crystal, symmetry, method, unscreened Drude ħω_p [eV]
Sc2Cu3Si, #166, ML-DFT (r2SCAN), 4.59
Mg3Pd12Ga, #123, ML-DFT (r2SCAN), 4.84
Ag5Te2S2, C2/m, ML-DFT (r2SCAN), 2.31
MnPd6Sn, #123, ML-DFT (r2SCAN), 4.63
Sr2Ag2Ge, C2/m, ML-DFT (r2SCAN), 2.14
Mg2NiRuSb2, #72, ML-DFT (r2SCAN), 2.98
YNiCuSn2, #129, ML-DFT (r2SCAN), 5.07
SnNi2Zn4, #139, ML-DFT (r2SCAN), 4.92
Pt3NiP, #166, ML-DFT (r2SCAN), 4.86
LaPdOGe2, P4/nmm, ML-DFT (r2SCAN), 4.16
Nb16Mo2Pt3Rh9, Ccce, ML-DFT (r2SCAN), 3.98
NbRuSb, #189, ML-DFT (r2SCAN), 2.20
Sc2ZrRh3Ge3, #38, ML-DFT (r2SCAN), 3.89
CaLaRh2C2, P-4m2, ML-DFT (r2SCAN), 4.39
Y6As2Te3S, #12, ML-r2SCAN+rVV10, 3.20
Fe4Ni4Rh5, #87, ML-DFT (r2SCAN), 4.14
Ca7Zr8Al4As14Ir5, #146, ML-DFT (r2SCAN), 1.59
Ba2Pt4Mn3Sb, #115, ML-DFT (r2SCAN), 2.77
Sc6PtGa5, Cmmm, ML-DFT (r2SCAN), 2.78
ScPd2Pt, #194, ML-DFT (r2SCAN), 4.12
Ta5Ge2Co6, #166, ML-DFT (r2SCAN), 2.33
ZrRu2Ge2, #139, ML-DFT (r2SCAN), 4.74
La4YbAg2Rh3, Pm, ML-DFT (r2SCAN), 2.23
La3Pa2Ni14Pd3, P4mm, ML-DFT (r2SCAN), 2.22